Surrogate-model predictions

When the Cu_i-Li_i pair in α-quartz SiO2 is calculated with ML-estimated HSE06, the binding energy (positive if they attract) (Cu_i(-1) + Li_i(+1) → Cu_i–Li_i(0)) is 1.95 eV.
We ran surrogate r2SCAN on Ta interstitial in charge state +3 in TiO2 (rutile) and found that its diffusion barrier is 1.74 eV.
When a complex of a lanthanum atom occupying a hafnium site and an oxygen atom at an interstitial site in monoclinic HfO2 is calculated with surrogate HSE06, the binding energy in the neutral charge state is 1.09 eV.
When Ag in place of one Hf atom next to a V_Zr vacancy in HfZrO4 (Pc) (an ordered alloy) is calculated with surrogate HSE06, the pair binding energy (Ag_Hf(-3) + v_Zr(-2) → Ag_Hf–v_Zr(-5)) is -0.01 eV.
When the nearest-neighbour configuration of Cr at an interstitial site and one La atom in place of a host Zr atom in monoclinic ZrO2 is calculated with estimated HSE06 (remark: shallow levels aren't counted), the location of ε(+1/0) above the valence band edge is 2.93 eV.
We ran ML-estimated HSE06 on the W_Ti-Cr_i complex in tetragonal SrTiO3 (I4/mcm) (remark: shallow levels aren't counted) and found that its (+4/+3) level measured from the valence band maximum is 2.07 eV.
When a vacant scandium site beside carbon at an oxygen site in bixbyite Sc2O3 is calculated with surrogate HSE06, the neutral complex dissociation energy is 8.1 eV.
When a complex of a carbon interstitial and a chromium atom at an interstitial site in wurtzite ZnO is calculated with surrogate HSE06, the binding energy with pair and constituents neutral is 1.05 eV.